Calculated results with some random noise added

We ran approximate HSE06 on interstitial P diffusion in HfO2 (Pca21) (polar orthorhombic, charge -1) and found that its energy barrier for diffusion (excluding formation) (along [1 0 0]) is 0.95 eV. We ran approximate HSE06 on C on N's site next to interstitial Li in wurtzite GaN and found that its defect-pair binding energy for C_N(-1) + Li_i(+1) → C_N–Li_i(0) is 0.32 eV. When a complex of gallium at a silicon site and silicon on the carbon site in 4H-SiC is calculated with approximate HSE06 (remark: Ga_Si–Si_C can rearrange into a lower defect), the binding energy (positive if they attract) (Ga_Si(-1) + Si_C(0) → Ga_Si–Si_C(-1)) is 0.14 eV. When Ta substituting for Hf immediately neighbouring F substituting for O in HfZrO4 (Pc) (an ordered alloy) is calculated with approximate HSE06, the energy of the +1/-2 transition above the valence band top is 5.16 eV. We ran approximate r2SCAN on arsenic migration by the interstitial mechanism in Ga2O3 (C2/m) (β-phase, charge +3) and found that its migration energy (along [0 1 0]) is 0.92 eV. When Ga on Si's site next to interstitial H in α-quartz SiO2 (P3221) is calculated with approximate HSE06, the binding energy with pair and constituents neutral is 6.35 eV. When the N_O-Sr_Zr pair in m-ZrO2 is calculated with approximate HSE06 (remark: N_O–Sr_Zr(+5) may not be converged), the transition level above valence band (+5/+3) is 0.74 eV. We ran approximate HSE06 on a complex of a Zr_Al substitution and a H interstitial in wurtzite AlN (remark: at or just beyond a band edge in HSE06) and found that its E(-1/-2) − E_VBM is 6.43 eV.